According to ML-r²SCAN, Ca3CrN4 in Pmn21 has an energy-harvesting figure of merit FOM_max of 21.4 GPa.